Estimated by a model fitted to DFT

Formula; Functional; Remark; Work of separation per unit area [J m⁻²]
cubic MgPd(110) on cubic RbI(110); surrogate r²SCAN+rVV10; this method failed a lab check: work of separation; 0.39
tetragonal HfSiS(001) on pyrochlore Gd2Ti2O7(100); surrogate r²SCAN+rVV10; this method failed a lab check: work of separation; 1.26
413 MAX phase AlTi4N3(0001) on fluorite CaF2(110); surrogate r²SCAN+rVV10; this method failed a lab check: work of separation; 0.73
Cmcm ZrSi(010) on Fm-3m Th(100); surrogate r²SCAN+rVV10; -; 2.44